a-S-Sb-Se (24 at.% Sb and 13 at.% Se, balance S); ML-r²SCAN+rVV10 (remark: a learned potential made the glass); average nearest-neighbor bond length 2.397 Å
a-Te-Se-As (17 at.% Se and 6 at.% As, balance Te); ML-r²SCAN+rVV10 (remark: a learned potential made the glass); average nearest-neighbor bond length 2.743 Å
amorphous zirconium tantalum oxide (Ta/(Zr+Ta) = 0.49); ML-r²SCAN+rVV10 (remark: a learned potential made the glass); average nearest-neighbor bond length 2.060 Å
a-Se-Al-As (16 at.% Al and 6 at.% As, balance Se); ML-r²SCAN+rVV10 (remark: a learned potential made the glass); average nearest-neighbor bond length 2.365 Å
a-SiB4.2C10.8N4 (mass density 2.803 g cm⁻³); ML-r²SCAN+rVV10 (remark: a learned potential made the glass); average nearest-neighbor bond length 1.530 Å
amorphous aluminum yttrium hafnium oxide (Y/(Al+Y+Hf) = 0.41, Hf/(Al+Y+Hf) = 0.16); ML-r²SCAN+rVV10 (remark: a learned potential made the glass); average nearest-neighbor bond length 2.098 Å
a-Ag-H-N (14 at.% H and 5 at.% N, balance Ag, mass density 1.900 g cm⁻³); ML-r²SCAN+rVV10 (remark: a learned potential made the glass); average nearest-neighbor bond length 2.383 Å
amorphous Si82C7O7N4 at 2.382 g/cm³; ML-r²SCAN+rVV10 (remark: a learned potential made the glass); average nearest-neighbor bond length 2.220 Å
amorphous aluminum tantalum silicon oxide (Ta/(Al+Ta+Si) = 0.29, Si/(Al+Ta+Si) = 0.19); ML-r²SCAN+rVV10 (remark: a learned potential made the glass); average nearest-neighbor bond length 1.823 Å
amorphous silicon tantalum hafnium oxide (Ta/(Si+Ta+Hf) = 0.28, Hf/(Si+Ta+Hf) = 0.22); ML-r²SCAN+rVV10 (remark: a learned potential made the glass); average nearest-neighbor bond length 1.837 Å
a-Se-S-Te-Si (25 at.% S, 24 at.% Te and 21 at.% Si, balance Se); ML-r²SCAN+rVV10 (remark: a learned potential made the glass); average nearest-neighbor bond length 2.344 Å
amorphous Fe90Ti7La3; ML-r2SCAN meta-GGA (remark: a learned potential made the glass); average nearest-neighbor bond length 2.653 Å
Nb-Si-Ta-Zr amorphous alloy (19 at.% Si, 12 at.% Ta and 10 at.% Zr, balance Nb); ML-r2SCAN meta-GGA (remark: a learned potential made the glass); average nearest-neighbor bond length 2.988 Å
amorphous Sc58Sr42; ML-r2SCAN meta-GGA (remark: a learned potential made the glass); average nearest-neighbor bond length 3.507 Å
amorphous hafnium aluminum silicon lutetium oxide (Al/(Hf+Al+Si+Lu) = 0.24, Si/(Hf+Al+Si+Lu) = 0.13, Lu/(Hf+Al+Si+Lu) = 0.12); ML-r²SCAN+rVV10 (remark: a learned potential made the glass); average nearest-neighbor bond length 2.021 Å
Al-Y amorphous alloy (35 at.% Y, balance Al); ML-r2SCAN meta-GGA (remark: a learned potential made the glass); average nearest-neighbor bond length 3.095 Å
a-Co-Te-B (13 at.% Te and 8 at.% B, balance Co); ML-r2SCAN meta-GGA (remark: a learned potential made the glass); average nearest-neighbor bond length 2.503 Å
Nb-B amorphous alloy (17 at.% B, balance Nb, mass density 2.338 g cm⁻³); ML-r²SCAN+rVV10 (remark: a learned potential made the glass); average nearest-neighbor bond length 2.505 Å
a-As-Sb-S-Si (28 at.% Sb, 28 at.% S and 14 at.% Si, balance As); ML-r²SCAN+rVV10 (remark: a learned potential made the glass); average nearest-neighbor bond length 2.481 Å
amorphous hafnium silicon gallium zirconium oxide (Si/(Hf+Si+Ga+Zr) = 0.21, Ga/(Hf+Si+Ga+Zr) = 0.2, Zr/(Hf+Si+Ga+Zr) = 0.16); ML-r²SCAN+rVV10 (remark: a learned potential made the glass); average nearest-neighbor bond length 1.999 Å
a-TaPbSiZrON (22 at.% Ta, 4.3 at.% Pb, 3.6 at.% Si, 3 at.% Zr, 56.4 at.% O and 10.7 at.% N); ML-r²SCAN+rVV10 (remark: a learned potential made the glass); average nearest-neighbor bond length 2.053 Å
Fe-Hf-P amorphous alloy (12 at.% Hf and 11 at.% P, balance Fe); ML-r2SCAN meta-GGA (remark: a learned potential made the glass); average nearest-neighbor bond length 2.642 Å
a-BAlON (29 at.% B, 16.3 at.% Al, 27.9 at.% O and 26.8 at.% N); ML-r²SCAN+rVV10 (remark: a learned potential made the glass); average nearest-neighbor bond length 1.620 Å
a-Te-Nb-Sb (12 at.% Nb and 10 at.% Sb, balance Te); ML-r²SCAN+rVV10 (remark: a learned potential made the glass); average nearest-neighbor bond length 2.807 Å